Machine-learning estimates, not calculations

hexagonal Hf(10-10) with a trigonal Sc2C(01-11) overlayer by ML-predicted r2SCAN+rVV10 => work of separation 2.8 J/m²
Pm-3m Sc3InN(110) on Pa-3 PdSb2(110) by ML-predicted r2SCAN+rVV10 => work of separation 2.9 J/m²
tetragonal HfO2(001) with a cubic Ba3SnO(110) overlayer by ML-predicted r2SCAN+rVV10 (remark: this method failed a lab check: work of separation) => work of separation 0.7 J/m²
cubic NaBr(100) with a trigonal CaZn2As2(10-11) overlayer by ML-predicted r2SCAN+rVV10 => work of separation 0.4 J/m²
Fm-3m Ac(111) on P4/mbm Ta3B2(111) by ML-predicted r2SCAN+rVV10 => work of separation 3 J/m²
SiO2(101) (I-42d) with a rhombohedral Ni3C(01-12) overlayer by ML-predicted r2SCAN+rVV10 (remark: this method failed a lab check: work of separation) => work of separation 2.3 J/m²
rhombohedral Ba2NF(0001) with a rhombohedral Ni3S2(10-11) overlayer by ML-predicted r2SCAN+rVV10 (remark: this method failed a lab check: work of separation) => work of separation 0.8 J/m²
cubic ThO2(110) with a cubic NaCl(110) overlayer by ML-predicted r2SCAN+rVV10 => work of separation 0.9 J/m²
cubic Rb2TeCl6(111) with a tetragonal ZrO2(101) overlayer by ML-predicted r2SCAN+rVV10 => work of separation 0.4 J/m²
tetragonal CaZnF4(001) with a tetragonal MoSi2(001) overlayer by ML-predicted r2SCAN+rVV10 (remark: this method failed a lab check: work of separation) => work of separation 0.7 J/m²
Fm-3m BaTe(100) on F-43m BeSe(110) by ML-predicted r2SCAN+rVV10 => work of separation 0.3 J/m²
R-3m CuAlO2(01-12) on Pm-3m PbTiO3(100) by ML-predicted r2SCAN+rVV10 => work of separation 1 J/m²
monoclinic TaON(100) with a tetragonal Pd4S(001) overlayer by ML-predicted r2SCAN+rVV10 (remark: this method failed a lab check: work of separation) => work of separation 1.6 J/m²
rhombohedral Al4C3(0001) with an orthorhombic Pd3S(001) overlayer by ML-predicted r2SCAN+rVV10 (remark: this method failed a lab check: work of separation) => work of separation 1.8 J/m²
cubic YbIn(111) with a cubic Cr3Si(111) overlayer by ML-predicted r2SCAN+rVV10 => work of separation 2.9 J/m²
cubic NaBr(100) with a cubic SrMg(100) overlayer by ML-predicted r2SCAN+rVV10 (remark: this method failed a lab check: work of separation) => work of separation 0.4 J/m²
hexagonal ZnS(0001)A with an orthorhombic La3TaO7(110) overlayer by ML-predicted r2SCAN+rVV10 => work of separation 1.5 J/m²
hexagonal Mg(10-11) with a cubic HoTl(100) overlayer by ML-predicted r2SCAN+rVV10 => work of separation 1.7 J/m²
tetragonal Bi2O2Se(101) with a monoclinic ZrMo2O8(20-1) overlayer by ML-predicted r2SCAN+rVV10 => work of separation 0.4 J/m²
orthorhombic SnS(100) with an orthorhombic ScAlN2(100) [wurtzite (11-20)] overlayer by ML-predicted r2SCAN+rVV10 => work of separation 1.1 J/m²
cubic GeTe(110) with a tetragonal In(101) overlayer by ML-predicted r2SCAN+rVV10 (remark: this method failed a lab check: work of separation) => work of separation 0.7 J/m²
orthorhombic ZrSi(001) with a hexagonal Hf2S(0001) overlayer by ML-predicted r2SCAN+rVV10 => work of separation 3.3 J/m²
cubic Ir(100) with a hexagonal Mg(10-10) overlayer by ML-predicted r2SCAN+rVV10 => work of separation 4.5 J/m²
Ti(0001) on LaAlO3(11−20) (rhombohedral perovskite structure) by ML-predicted r2SCAN+rVV10 (remark: this method failed a lab check: a work of adhesion's change between two substrates) => work of separation 2.5 J/m²